Estimates, from a fitted model

compound | ML-estimated volume resistivity [μΩ cm]
tetragonal BaFeNiP2 (I4/mmm, tetragonal) 65
Nd5Mn2Sn7 145
Ni0.03Zr0.97B2 10.3
Ni2O 36.6
KV2Se4 383
Ca2Ga3Rh 39.4
Co3AlC2 66
FeSb 265
Eu2In3Ir 109
BiS 166
YV4Co4 78
Sr2In4CuPd3 25.3
Ta8Te 123
HoFe2Si2 90
Cu0.05NiTe1.94Se0.06 55
Bi5Nd3Tm 80
LaCrSbO 1950
Pb0.4Sn0.6 36.5
hexagonal Sm2Fe7B3 (P6/mmm, hexagonal) 130
hexagonal CaRuS3 (P63/mmc, hexagonal) 390
N9V13 60
tetragonal NFe2Si2 (I4/mmm, tetragonal) 75
HfTaVTiC4 94
K8Pt10Zn 40.2